Within ML-DFT-r2SCAN, K20Ti9Si3N20O4 (P-1) is found to have an enthalpy of formation of -1.25 eV atom⁻¹.
Within ML-HSE06+D3, Ga3Ag4Sb2Te3IrSe2 (P1) is found to have an enthalpy of formation of -0.22 eV atom⁻¹.